Machine-learning estimates, not calculations

A complex of Si on the Al site and a Cl atom at an interstitial site in α-Al2O3 was studied in estimated HSE06 (remark: shallow levels aren't counted), where its (0/-2) level measured from the valence band maximum equals 6.95 eV.